A fitted model's guesses for known or invented materials (not first-principles results).

| Compound | Symmetry | Method | Remark | Highest zone-center phonon [cm-1] |
|---|---|---|---|---|
| Hf3O4H4 | Pmmn | ML-r2SCAN meta-GGA | without LO-TO splitting | 1871 |